# Values estimated by a neural network for known or invented materials

[ML-r2SCAN] Pu3SnS8 [R3c]: absolute spin polarisation at the Fermi level = 98.5 %
[ML-r2SCAN+U shifted to the HSE06 gap] BaSrFe2O4 [Cm]: estimated energy difference ΔE (absorption onset minus band gap) = 0.274 eV
[ML-r2SCAN+rVV10 and r2SCAN] SrGeO2 [Pmc21]: integrated molar absorption coefficient of the strongest IR band = 693 km/mol
[ML-r2SCAN] La5YZn5Pd12 [Immm]: reflectivity (650 nm) = 52.3 %
[ML-r2SCAN with HSE06's shift] amorphous Co52Hf48 oxynitride with 60% N (remark: a learned potential made the glass; this method failed a lab check): refractive index at 633 nm = 2.462
[ML-r2SCAN] Mn3TiN3 [Pmmm]: density of states at the Fermi level = 0.329 per eV per atom
[ML-r2SCAN + spin-orbit coupling] ordered Ba0.5Sr0.5F2 [Cmc21]: bandgap (r2SCAN, SOC included) = 7.20 eV
[ML-r2SCAN] Ta2Al3Ru [Cmmm]: absorptive part of the interband relative permittivity at 2 eV = 20.6
[ML-r2SCAN with HSE06's shift] glassy (Pb0.4Sr0.39Ba0.21)O (remark: a learned potential made the glass; this method failed a lab check): refractive index at 633 nm = 2.142
[ML-r2SCAN] Ge4W [R-3m]: DOS at the Fermi level (SOC included) = 0.258 per eV per atom
[ML-r2SCAN shifted to the HSE06 gap] In5As3S3 [Pmm2]: index of refraction for c-polarized light (589 nm) = 3.14
[ML-r2SCAN] AlAs3O9 [Cc]: α_h = 6.5
[ML-r2SCAN+rVV10] La8P3OSn4 [R-3m]: absorptance averaged over the solar spectrum in the opaque limit = 59.4 %
[ML-r2SCAN] KNa2SnF8 [P2/m]: SOC-corrected cohesive energy = 3.75 eV/atom
[ML-r2SCAN shifted to the HSE06 gap] Ca2ZnS3 [P-3m1]: direct-transition absorption onset at α = 10 × 10⁴ cm⁻¹ = 4.31 eV
[ML-r2SCAN] Ni2Pd3Pt3 [Immm]: absorptive part of the interband relative permittivity at 5 eV = 4.82
[ML-r2SCAN+rVV10] Ca7Zn3Sn2Sb6As [P1]: absorptance averaged over the solar spectrum in the opaque limit = 59.6 %
[ML-r2SCAN] SrAuGe4 [Cmcm]: reflectivity (450 nm) = 62.7 %
[ML-r2SCAN] Na3B7O12 [P2221]: modulus of hydrostatic compression = 44 GPa
[ML-r2SCAN] amorphous Ti82Sr12Fe6 (remark: a learned potential made the glass): average coordination number = 11.9
[ML-r2SCAN] BiGaO3 (10-14) surface [R-3c]: estimated surface electronic gap = 2.73 eV
[ML-r2SCAN + spin-orbit coupling] ThO2 [Fm-3m]: spin splitting of the valence band = 0.00 meV
[ML-r2SCAN] ScZr5 [Cm]: vib. free energy (1000 K) = -426 meV per atom
[ML-r2SCAN] tI32-BaGe3: Debye-averaged speed of sound = 2.62 km s⁻¹
[ML-r2SCAN] BaPt2GaSc [P4/nmm]: width of the hyperbolic frequency range = 0.000 eV
[ML-r2SCAN] Zr9MnAlFeRh3 [P4/nmm]: average imaginary part of the interband relative permittivity (800–2500 nm) = 47.7
[ML-r2SCAN shifted to the HSE06 gap] Mg3BeSe4 [P-43m]: direct-transition absorption onset at α = 10 × 10⁴ cm⁻¹ = 4.77 eV
[ML-r2SCAN] BaPt2Cd4 [P42/mnm]: C_abs/V of a small sphere in water (400–700 nm) = 20.3 μm²/μm³
[ML-r2SCAN] Ta5Ge [P-4m2]: atomic volume = 17.5 Å³ per atom
[ML-r2SCAN + spin-orbit coupling] TlCdSbF6 [P312]: valence-band spin-splitting strength α_v = 0.0640 eV Å
[ML-r2SCAN] Sc2AuCu3 [R-3m]: unscreened plasma energy (minimum over polarisation directions) = 4.54 eV
[ML-r2SCAN+rVV10 shifted to the HSE06 gap] Cs(NH3)2Br [C2/c]: ideal PCE at 0.5 μm absorber thickness (direct transitions only) = 0.0 %